A fitted model's guesses for real and hypothetical materials:

With ML-r²SCAN, we obtain for Cr3Si on top of ZnTe(110) a γ_int of 2.27 J m-2.

Calculations on TaCr2 on AlN(10-10) with ML-r²SCAN yield a γ_int of 2.79 J m-2.

With ML-r²SCAN, we obtain for TiRu on top of ZnO(0001) a γ_int of -0.79 J m-2.

With ML-r²SCAN, we obtain for YAs on top of GaAs(110) a γ_int of 0.73 J m-2.